Estimated by a model fitted to DFT

{"compound": "wurtzite GaN", "system": "In_Ga-W_Ga pair", "method": "ML-predicted HSE06", "remark": "shallow levels aren't counted", "+1/0 level, VBM-referenced [eV]": 2.93}
{"compound": "β-Ga2O3", "system": "As in place of one O atom next to a Ga_i interstitial", "method": "ML-estimated HSE06", "remark": "shallow levels aren't counted", "transition level for +8/+6 relative to the VBM [eV]": 0.41}